Estimates, from a fitted model

For each compound: ML-estimated dielectric constant; ML-estimated Debye characteristic temperature [kelvins]
Na1.84K0.16Zn2O3 (P21/c) = 9.2 390
ZnSeMoO6 (P2_12_12) = 12.6 320
TiLi2BaO4 (Fm-3m) = 11.3 420
In8Na2O13 = 13.6 400
Nb2GdLaSr2O10 = 33.4 420
LiBSi = 17.3 880
YCoS3 = 16.4 350
SrZrAs2O8 = 11.7 390